Estimated by a model fitted to DFT

Pm-3m Ni3Ge(110) on Pbam Y4C5(010); estimated r²SCAN+rVV10; interfacial work of separation: 4.5 J/m2